Surrogate-model predictions

compound, theory, work of separation [J/m²]
PdGe (011) (Pnma) on top of SrPd5 (10-10) (P6/mmm), ML-predicted r2SCAN+rVV10, 3.4